# Approximate values from a learned model (not first-principles results)

ML-r²SCAN run on Ag3ScIn2 in Cmmm finished: plasma frequency = 4.60 eV
ML-r²SCAN run on Sc-Ag-In compound Sc₆AgIn₅ in Cmmm finished: plasma frequency = 2.93 eV
ML-r²SCAN run on Nb₁₂Ga₃Si₄Ge₃Sb₂ in I4/mmm finished: plasma frequency = 2.76 eV
ML-r²SCAN run on Ta-Rh-Pd compound Ta₂Rh₃Pd in P3̄m1 finished: plasma frequency = 2.86 eV
ML-r²SCAN run on Mo-Cu-Pt compound MoCuPt in Pmmn finished: plasma frequency = 5.37 eV
ML-r²SCAN run on Cr₄Si₉As₃Pd₈ in C2/m finished: plasma frequency = 2.46 eV
ML-r²SCAN run on Y-Ag-Zn compound Y₃Ag₅Zn₆ in Immm finished: plasma frequency = 4.23 eV
ML-r2SCAN+rVV10 run on Ba-Cu-Au compound Ba₁₂CuAu₅ in C2/m finished: plasma frequency = 1.94 eV
ML-r²SCAN run on LaTiAl₂Fe₅Pd₉ in P4/nmm finished: plasma frequency = 3.47 eV
ML-r²SCAN run on Mg-Au-Al compound MgAuAl₂ in P4/mmm finished: plasma frequency = 8.16 eV
ML-r²SCAN run on La₄Y₄Ni₂Te₃S₃ in Cmmm finished: plasma frequency = 2.25 eV
ML-r2SCAN, from the Fermi surface run on Sc-Rh-Cu compound ScRh₂Cu₄ in I4/mmm finished: mean plasma frequency = 4.16 eV
ML-r²SCAN run on Rh-Pd-Zn-Al compound RhPdZnAl in P6̄2m finished: plasma frequency = 5.84 eV
ML-r²SCAN run on Sc-Ni-Pd-Al compound ScNiPdAl in F4̄3m finished: plasma frequency = 5.58 eV
ML-r²SCAN run on Fe3Ir4Al8 in Pm-3m finished: plasma frequency = 3.18 eV
ML-r²SCAN run on Sc-Fe-Ru-Cu compound Sc₃FeRu₂Cu₃ in P6̄2m finished: plasma frequency = 2.91 eV
ML-r²SCAN run on Ba3PaO6 in R-3 finished: plasma frequency = 0.67 eV
ML-r²SCAN run on Ba-Y-Al-Ni compound Ba₂Y₅Al₃Ni₆ in I4/mmm finished: plasma frequency = 2.57 eV
ML-r²SCAN run on Cu₂Sb (dicopper antimonide) in C2/m finished: plasma frequency = 6.34 eV
ML-r²SCAN run on Mn-In-Ru-Sn compound MnInRuSn in F4̄3m finished: plasma frequency = 4.57 eV
ML-r2SCAN+rVV10 run on La₆GeAs₈P₃ in P4mm finished: plasma frequency = 4.32 eV
ML-r²SCAN run on Ba-Sr-Mg-Sn compound BaSrMgSn in F4̄3m finished: plasma frequency = 1.86 eV
ML-r²SCAN run on BaZr₄Ti₅Al₂Zn₂Au in R3̄m finished: plasma frequency = 1.88 eV
ML-r²SCAN run on Ca-Mn-Al compound CaMn₅Al₇ in P6/mmm finished: plasma frequency = 2.47 eV